# Predictions of a model fitted to DFT for real and hypothetical materials

| Crystal | Space group | Case | Theory | Result |
|---|---|---|---|---|
| CaMn(BO₃)₂ | R-3c | - | ML-HSE06 hybrid DFT | predicted bandgap energy 3.72 eV |
| SrHfSb | P4/nmm | (101) slab | ML-r2SCAN meta-GGA | workfunction 3.24 eV |
| Mg2IrAgSb2 | I-42d | (110) surface | an ML model of the study of adsorption in HSE06 (starting from r2SCAN+rVV10's structures) | ΔE_H* (HSE06) -0.58 eV |
| CoMn₄Se₈ | C2/m | neutral vacancy on the manganese sublattice, Mn-rich | ML-r2SCAN meta-GGA | formation energy E_f 2.52 eV |